Predictions of a model fitted to DFT for real and hypothetical materials (not calculations)

| crystal | space group | theory | work function [eV] |
|---|---|---|---|
| PaHTeI(0001) surface | R3m | ML-r²SCAN+rVV10 | 4.30 |